Rough figures, taken from calculations and perturbed at random.

The entry for Pn-3m Cu2O(111) on I41/amd CaCrO4(110) records the approximate r2SCAN+rVV10 with HSE06 band edges conduction band discontinuity ΔEc (positive if higher in Cu2O) as about 1.35 eV.
The approximate DFT (r2SCAN) value of the Arrhenius activation energy for diffusion for the aluminum–vacancy pair moving on the tungsten sublattice in W (Im-3m, bcc) is about 5.5 eV.
For a tetragonal CuGaTe2(110)/orthorhombic LaYO3(100) junction, we find the approximate r2SCAN+rVV10 with HSE06 band edges conduction band discontinuity ΔEc (positive if higher in CuGaTe2) to be -2.5 eV.
If you need the dopant segregation energy referenced to the bulk for Al for Si in plane 5 (site 1, with 2 Ge and 2 Si as neighbours) at a contact of amorphous Ti0.50(Si,Ge)0.50 on Si0.5Ge0.5, sample 2, approximate HSE06 + SOC gives about -0.3 eV.
For the metastable (0/-) acceptor level below the conduction band of a vacancy on the yttrium sublattice complexed with a hydrogen interstitial defect (V(Y)–H(i)) in cubic Y2O3, approximate hybrid DFT (HSE06) yields about 4.4 eV.
The approximate hybrid DFT (HSE06) data give the binding energy (isolated defects minus complex) for neutral defects for sulfur-site chlorine complexed with a hydrogen interstitial defect (Cl(S)–H(i)) in molybdenite (MoS2) (P63/mmc) as about 0.49 eV.
Property: E_mig within the (0 0 1) plane; system: diffusion of interstitial gold in beryllium oxide BeO (P63mc, wurtzite, singly positive); approximate DFT (r2SCAN) value: about 0.94 eV.
The approximate hybrid DFT (HSE06) E_seg (relative to bulk In0.5Ga0.5P) for In0.5Al0.5P on (001) In0.5Ga0.5P with Bi substitution for P at the interface (areal density 1.55 × 10¹⁴ cm⁻²) is about -0.03 eV.
The approximate DFT (r2SCAN) result for the (2-/3-) triple acceptor level above the valence band of yttrium-site germanium complexed with a vacancy on the oxygen sublattice (Ge(Y)–V(O)) in cubic Y2O3 is 4.0 eV.
Property: formation energy of a vacancy; system: Ag migration by the vacancy mechanism in Au (Fm-3m, fcc, on Au's site, paired with a vacancy of Au); approximate DFT (r2SCAN) value: about 0.5 eV.
In the case of zirconium-site scandium complexed with zirconium-site yttrium (Sc(Zr)–Y(Zr)) in monoclinic ZrO2 (remark: the host may rearrange around Sc_Zr–Y_Zr(0)), the binding energy (isolated defects minus complex) for neutral defects from approximate hybrid DFT (HSE06) is 1.74 eV.
The short answer is that the approximate PBE0 binding energy (isolated defects minus complex) for Ti(Hf)^0 + V(O)^2+ → (Ti(Hf)–V(O))^2+ for hafnium-site titanium complexed with a vacancy on the oxygen sublattice (Ti(Hf)–V(O)) in HfSiO4 (I41/amd) is about 0.2 eV.
The value we adopt for the approximate hybrid DFT (HSE06) metastable (5+/4+) transition level above the valence band of C on O's site next to Y on Hf's site in HfZrO4 (Pc, an ordered alloy) (remark: the host may rearrange around C_O–Y_Hf(+5); C_O–Y_Hf(+5) may not be converged) is about 3.10 eV.
Entry for SrFI on MoSi2N4 (remark: this method failed a lab check: barrier for holes): approximate r2SCAN+rVV10 with HSE06 band edges valence band discontinuity ΔEv (positive if higher in MoSi2N4) = 1.1 eV.
Evaluating the separation work for cubic HfC(100) on a hexagonal ScB2(10-11) substrate with approximate r2SCAN+rVV10 gives 1.93 J m-2.
Result for R-3c Zr3O(0001) on R-3m Ba3V2O8(0001) (remark: this method failed a lab check: work of separation), approximate r2SCAN+rVV10 level, separation work: 0.8 J m-2.
